Estimates for ideal, clean interfaces

P21/m V2O5(001) on P-3m1 Nd2O2Se(0001); ML-predicted r2SCAN+rVV10; work of separation: 0.9 J/m2
SrTl(100) deposited on Nb(100); ML-predicted r2SCAN+rVV10; work of separation: 2.3 J/m2